Surrogate-model predictions.

Within ML-r2SCAN+rVV10 with HSE06 band edges, monolayer MoTe2 on Tl(10-10) (remark: this method failed a lab check) is found to have an electron barrier of 0.37 eV.
WSSe monolayer (S side down)/Ir (111) was studied in ML-r2SCAN+rVV10 with HSE06 band edges (remark: this method failed a lab check), where its electron barrier equals 0.75 eV.
WSSe monolayer (Se side down)/Ag (100) was studied in ML-r2SCAN+rVV10 with HSE06 band edges (remark: this method failed a lab check), where its electron barrier equals 0.76 eV.
Within ML-r2SCAN+rVV10 with HSE06 band edges, SnSe monolayer/Rh (110) (remark: this method failed a lab check) is found to have an electron barrier of 0.58 eV.
ZrSe2 monolayer/Ti2CCl2 was studied in ML-r2SCAN+rVV10 with HSE06 band edges (remark: this method failed a lab check), where its electron barrier equals 0.23 eV.
WSSe monolayer (Se side down)/Fe (100) was studied in ML-r2SCAN+rVV10 with HSE06 band edges (remark: this method failed a lab check), where its electron barrier equals 0.63 eV.
WSe2 monolayer/TiS2 was studied in ML-r2SCAN+rVV10 with HSE06 band edges (remark: this method failed a lab check), where its electron barrier equals 1.91 eV.
Within ML-r2SCAN+rVV10 with HSE06 band edges, ZrS2 monolayer/Td-WTe2 (remark: this method failed a lab check) is found to have an electron barrier of 0.26 eV.